Task: estimate the ML-r²SCAN+rVV10 result for Fm-3m TiN(100) on F-43m ErAuSn(100) (remark: this method failed a lab check).
Answer: work of separation 1.2 J/m2

Q: What does ML-r²SCAN+rVV10 give for F-43m NiMnSb(111) on I4/mmm ZrH2(101), fit 2 (remark: this method failed a lab check)?
A: The work of separation is 2.4 J/m2.

Q: What does ML-r²SCAN+rVV10 give for the ScSi (010) [Cmcm]/LaCd (110) [Pm-3m] interface (remark: this method failed a lab check)?
A: The work of separation is 1.7 J/m2.

Q: What does ML-r²SCAN+rVV10 give for the AgAlS2 (101) [I-42d]/CoGa (110) [Pm-3m] interface (remark: this method failed a lab check)?
A: The work of separation is 1.4 J/m2.

Task: estimate the ML-r²SCAN+rVV10 result for Pm-3m AuZn(111) on Fd-3m Ge(111) (remark: this method failed a lab check).
Answer: work of separation 2.1 J/m2

Q: What does ML-r²SCAN+rVV10 give for P63/mmc Ti(0001) on Pa-3 FeS2(100) (remark: this method failed a lab check)?
A: The work of separation is 4.0 J/m2.

Task: estimate the ML-r²SCAN+rVV10 result for the ZrO2 (110) [Fm-3m]/CaNb2O4 (010) [Pbcm] interface (remark: this method failed a lab check).
Answer: work of separation 1.6 J/m2

Q: What does ML-r²SCAN+rVV10 give for the TiO2 (100) [P42/mnm]/Ba3Nb2O8 (0001) [R-3m] interface (remark: this method failed a lab check)?
A: The work of separation is 0.3 J/m2.

Task: estimate the ML-r²SCAN+rVV10 result for I-4 Ni3P(110) on P4/mmm CoPt(001) (remark: this method failed a lab check).
Answer: work of separation 3.7 J/m2

Task: estimate the ML-r²SCAN+rVV10 result for Fm-3m LaH2(110) on Pnma SrCO3(001), fit 2 (remark: this method failed a lab check).
Answer: work of separation 0.8 J/m2

Task: estimate the ML-r²SCAN+rVV10 result for P6/mmm LaGa2(10-11) on Cmcm ScGe2(010) (remark: this method failed a lab check).
Answer: work of separation 2.4 J/m2

Q: What does ML-r²SCAN+rVV10 give for the AuZn (110) [Pm-3m]/Cu (111) [Fm-3m] interface, fit 4 (remark: this method failed a lab check)?
A: The work of separation is 2.9 J/m2.

Q: What does ML-r²SCAN+rVV10 give for the Hf2Si (101) [I4/mcm]/Ru (0001) [P63/mmc] interface (remark: this method failed a lab check)?
A: The work of separation is 4.5 J/m2.

Q: What does ML-r²SCAN+rVV10 give for the Nb5Se4 (100) [I4/m]/Fe3Si (110) [Fm-3m] interface (remark: this method failed a lab check)?
A: The work of separation is 1.5 J/m2.

Q: What does ML-r²SCAN+rVV10 give for Pnma YScO3(001) on I41md TaP(001) (remark: this method failed a lab check)?
A: The work of separation is 3.0 J/m2.

Task: estimate the ML-r²SCAN+rVV10 result for the Ti3Al (10-10) [P63/mmc]/GaAs (110) [F-43m] interface (remark: this method failed a lab check).
Answer: work of separation 2.5 J/m2

Task: estimate the ML-r²SCAN+rVV10 result for P63/mmc MoTe2(0001) on Pmmn RuB2(110) (remark: this method failed a lab check).
Answer: work of separation 0.8 J/m2

Q: What does ML-r²SCAN+rVV10 give for P63/mmc AuSn(0001) on Cmc21 Si2N2O(100) (remark: this method failed a lab check)?
A: The work of separation is 1.9 J/m2.

Task: estimate the ML-r²SCAN+rVV10 result for the CuBr (110) [F-43m]/WSe2 (0001) [P63/mmc] interface (remark: this method failed a lab check).
Answer: work of separation 0.2 J/m2

Task: estimate the ML-r²SCAN+rVV10 result for the PbS (110) [Fm-3m]/Ca3SnO (110) [Pm-3m] interface (remark: this method failed a lab check).
Answer: work of separation 1.3 J/m2

Q: What does ML-r²SCAN+rVV10 give for the RuSi (110) [P213]/KNbO3 (010) [Amm2] interface, fit 2 (remark: this method failed a lab check)?
A: The work of separation is 1.3 J/m2.

Task: estimate the ML-r²SCAN+rVV10 result for the TbAs (100) [Fm-3m]/Bi2OS2 (001) [P4/nmm] interface (remark: this method failed a lab check).
Answer: work of separation 0.8 J/m2

Task: estimate the ML-r²SCAN+rVV10 result for the Cu6Sn5 (110) [C2/c]/Zr3Te (100) [I-4] interface (remark: this method failed a lab check).
Answer: work of separation 2.7 J/m2

Task: estimate the ML-r²SCAN+rVV10 result for the NbIr (110) [P4/mmm]/AlN (10-10) [P63mc] interface (remark: this method failed a lab check).
Answer: work of separation 3.0 J/m2